Machine-learning estimates, not calculations

* HfO2 (space group Pca21), Se migration by the vacancy mechanism, polar orthorhombic, on O's site, paired with a vacancy of O, charge 0: ML-estimated HSE06 migration barrier 2.95 eV
* monoclinic ZrO2, Ge(i)^-2: ML-estimated r2SCAN migration barrier 1.87 eV
* α-quartz SiO2, nearest-neighbour pair of substitutional Sr on the Si site and an extra Be atom between lattice sites: surrogate HSE06 energy released by the reaction Sr_Si(-1) + Be_i(+2) → Sr_Si–Be_i(+1) 4 eV
* diamond cubic Si (space group Fd-3m), complex of a Bi_Si substitution and a Cu atom at an interstitial site: estimated HSE06 binding energy (positive if they attract) (Bi_Si(0) + Cu_i(0) → Bi_Si–Cu_i(0)) 0.31 eV
* α-Al2O3, Ag on Al's site next to Si on Al's site: ML-estimated HSE06 fixed-charge binding energy for Ag_Al(-2) + Si_Al(-1) → Ag_Al–Si_Al(-3) -0.05 eV
* AlN (space group P63mc), Se migration by the vacancy mechanism, wurtzite, on N's site, paired with a vacancy of N, charge +2: surrogate r2SCAN migration barrier 4.82 eV
* beta-SiC, Ag_Si-B_Si complex: ML-predicted HSE06 complex binding energy for total charge +1 0.85 eV
* wurtzite GaN, substitutional Hf on the Ga site next to C occupying one N site: ML-HSE06 (remark: shallow levels aren't counted) (+1/0) level measured from the valence band maximum 0.32 eV
* ZnO (space group P63mc), vacancy-mediated As diffusion, wurtzite, on Zn's site, paired with a vacancy of Zn, charge +1: ML-r2SCAN migration energy 2.24 eV
* cubic In2O3, F on O's site next to interstitial Be: ML-estimated HSE06 binding energy in the neutral charge state -0.74 eV